Estimated by a model fitted to DFT

Compound	Method	Remark	Interface separation energy [J m⁻²]
P63/mmc Ta2AlC(0001) on Fm-3m ScN(100)	ML-r2SCAN+rVV10	this method failed a lab check: work of separation	2.3